Rough figures, taken from calculations and perturbed at random

## 4H-silicon carbide, Al_{Si}–Al_{Si}
approximate HSE results
binding energy Eb (positive if bound) for (Al_{Si}-Al_{Si})^{-} formed from Al_{Si}^{-} + Al_{Si}^{0}: 0.12 eV